Properties predicted by machine learning for materials that may not exist

Calculations on C2/m NbSb2(20-1) on R-3m Bi2Se3(0001) with ML-r²SCAN+rVV10 with HSE06 band edges (remark: this method failed a lab check) yield an electron barrier of -0.66 eV.